# Learned estimates of DFT results (not simulated directly)

Zr2SbPd2F19 (space group P21) by ML-HSE06 -> predicted band gap Eg 3.13 eV
Sc17GaSe9S18 (space group Imm2) by ML-HSEsol -> predicted band gap Eg 1.83 eV
Gd3ScTa4O12 (gadolinium scandium tantalum oxide) (space group Pm) by ML-HSE06 -> predicted band gap Eg 1.76 eV
TlIF2 (space group C2/m) by ML-HSE06 -> predicted band gap Eg 2.49 eV
Mg2BeSeTe2 (space group Cmc21) by ML-DD-r2SCANH with spin-orbit coupling -> predicted band gap Eg 3.86 eV
LiHoMo2O8 (lithium holmium molybdenum oxide) (space group P2/c) by ML-HSE06 (remark: 4f levels left out) -> predicted band gap Eg 4.49 eV
Tl3BiSe3 (thallium bismuth selenide) (space group P213) by ML-HSE06 -> predicted band gap Eg 1.48 eV
Cu8TeSe2 (space group C2/m) by ML-HSE06 -> predicted band gap Eg 0.00 eV